{"formula": "Cu₃GaPd₄(114) slab", "sg": "I4/mmm", "xc": "ML-r2SCAN", "specific surface energy [J/m²]": 1.51}
{"formula": "N₃NiSc₄", "sg": "Amm2", "xc": "ML-PBEsol", "compression modulus [GPa]": 170}
{"formula": "Ga2SnSe2S", "sg": "P1", "xc": "ML-r2SCAN+rVV10", "shear modulus G [GPa]": 18.2}
{"formula": "Te6Zn", "sg": "Cmcm", "case": "(111) surface", "xc": "ML-PBEsol", "vacuum work function [eV]": 4.74}
{"formula": "largely disordered Nb₃Ir/a-HfO₂", "xc": "ML-r2SCAN", "remark": "a learned potential made the glass", "unrelaxed W_sep [J/m²]": 3.40}
{"formula": "CdAlYSi", "sg": "R3m", "xc": "ML-r2SCAN+rVV10", "remark": "without LO-TO splitting", "highest-frequency Γ mode without LO–TO splitting [cm^-1]": 375}
{"formula": "AlPt₆Y", "sg": "P4/mmm", "xc": "ML-r2SCAN", "plasma frequency ωp [eV]": 4.30}
{"formula": "C₇H₉Cl₃GaN", "sg": "P-1", "xc": "ML-r2SCAN+rVV10", "compression modulus [GPa]": 11.0}
{"formula": "Al₀.₅₆Mg₀.₂₂Sc₀.₂₂O₁.₃₉ glass", "xc": "an ML model of a learned potential", "density (d) [g/cm^3]": 3.14}
{"formula": "GaNi₄Ta", "sg": "C2/m", "xc": "ML-r2SCAN", "heat of formation [eV per atom]": -0.29}
{"formula": "BaBeSb", "sg": "I4/mmm", "xc": "ML-HSE06", "estimated electronic band gap [eV]": 0.00}
{"formula": "Mn₂MoPt₉(312) slab", "sg": "P4/mmm", "xc": "ML-RPBE", "RPBE-calculated adsorption energy E_ads for OH [eV]": -0.33}
{"formula": "BaNb₅SrTe₉", "sg": "C2", "xc": "ML-r2SCAN", "orientation-averaged linear expansion coefficient α(300 K) [ppm/K]": 11.5}
{"formula": "BeMgO₃Zn", "sg": "Cmc2₁", "xc": "ML-HSE06", "estimated electronic band gap [eV]": 4.77}
{"formula": "AuInS₄Sn₂", "sg": "Pmn2₁", "case": "V_Au⁰ center, Au-rich", "xc": "ML-r2SCAN", "E_f [eV]": 0.80}
{"formula": "amorphous Ti64Si25Ta11 oxide", "xc": "ML-r2SCAN+rVV10", "remark": "a learned potential made the glass", "ΔEf [eV per atom]": -3.16}